Estimates, from a fitted model

For each compound: ML-estimated fundamental gap [eV]; ML-estimated formation enthalpy [eV/atom]; ML-estimated Young modulus [GPa]; ML-estimated Debye temperature θ_D [K]
CsSn0.9Ge0.1Cl3 2.58 -1.6 24.9 164
K3CsPbAs4O13 3.75 -1.7 47.8 279
Ga1.97Cu0.03O3 4.75 -2.2 220 561
Ge0.08Cs0.92Ag5Te3 0.61 -0.33 29.6 133
BiOBr0.59I0.41 1.88 -1.1 54 159
CsHoHgS3 3.11 -1.5 46.5 178
CsDy7S11 2.09 -2.3 79 253
Na3LaBr6 5.19 -2.0 21.5 168
Ca3Sc2Cl2O5 5.54 -3.5 117 456
Zn3Cu3Pd3WS14 1.27 -0.52 55 263
Rb2LiGdCl6 [Fm-3m] 6.09 -2.4 28.7 207
Cu0.525Li0.225Ag0.2InTe2 0.97 -0.41 41.9 179
Ba3Co2O6 [R-3c] 1.05 -2.3 111 302
Cu1.84Zn0.16O 2.17 -0.62 47.3 234
Rb2Au2Te3 1.05 -0.60 23.7 122
Li2TiMoO6 3.18 -2.5 140 521
Rb2Li0.8K0.2FeF6 3.97 -3.0 56 328
B0.02Ru0.98S1.92 1.42 -0.70 314 547
LiNi2BO3F2 4.18 -2.2 133 530
Tl0.99Cu0.01BiTe3 0.32 -0.20 36.0 132
AgAl0.25Ga0.75O2 2.59 -1.7 144 395
CdGa4Sb4Se 0.80 -0.29 72 243
AlCo(BiO3)2 2.11 -1.8 129 333
RbSbSe4 1.69 -0.52 22.5 150